Estimates, from a fitted model

For each compound: ML-estimated C33 [GPa]; ML-estimated bulk modulus [GPa]; ML-estimated average atomic volume [Å³]; ML-estimated Debye temperature θ_D [K]
CsPO4: 34 19.7 19.27 202
Ca0.97Mn0.03O: 220 118 13.84 634
K0.88Sn3.8Fe0.2O8: 230 152 13.37 434
Re0.95Tb0.05: 542 341 15.41 333
Rb3AsSe3: 33 14.4 35.6 141
Ca0.1Dy0.9: 59 35.3 32.8 159
Ti3Si: 240 127 15.87 436
BaAs: 61 35.8 35.7 198
Tc2Sn (I4/mmm): 320 187 16.20 317
Lu3P5As2O22: 190 83 12.96 425
Ca0.044Hf0.0264Zr0.0176Ga0.912N: 310 181 11.98 565
LuMn2SiGe (I4/mmm): 220 112 16.13 359
Mg0.029Y0.029Al0.5652Ga0.3768N: 330 190 11.12 730
KRbSO4: 56 29.4 16.49 294
cadmium germanium nitride: 280 164 13.06 460
ZrMgBr6: 33 14.3 29.9 160
ScPt2B2C: 420 228 11.91 365
HoB2Pt2C: 390 221 12.68 336
germanium carbide (P6_3mc): 450 197 11.87 738
Rb3NaCr2O8 (P-3m1): 58 30.9 17.35 272
MgFe2 (P6_3/mmc): 190 100 14.13 407
CoNi2B2C (I4/mmm): 410 232 8.35 550
Ta3Ge: 310 200 17.09 257
lithium hafnium chloride (P-31m): 32 20.0 22.3 224
Lu8CoSn3 (P6_3mc): 110 70 25.3 221
Be2V2Ni2GeO11: 220 124 10.51 576
HoFe2B2Zr: 240 142 13.48 449
TaSi: 370 217 15.13 406
Mg0.08Tl0.92: 54 33.0 28.0 84.5
Na3LiMo2O8: 100 48.6 13.59 394
PrW2Ge2C (I4/mmm): 270 166 16.62 318